Surrogate-model predictions

ML-HSE06 gives a beryllium interstitial defect next to scandium at the silicon position in 4H-carborundum (P6₃mc) (remark: shallow levels aren't counted) a transition level above valence band (+1/-1) of 2.7 eV. ML-estimated HSE06 gives nitrogen at the oxygen position next to iodine at the oxygen position in α-aluminum(III) oxide (R3̄c) (remark: shallow levels aren't counted) a transition level above valence band (+5/+4) of 0.04 eV. estimated HSE06 gives a fluorine interstitial defect next to bismuth at a substitutional site in C (carbon) (Fd3̄m) (remark: shallow levels aren't counted) a transition level above valence band (-1/-2) of 4.7 eV. surrogate HSE06 predicts that a potassium interstitial defect next to carbon at the selenium position in 2H-tungsten(IV) selenide (remark: shallow levels aren't counted) has a transition level above valence band (0/-1) of 0.74 eV.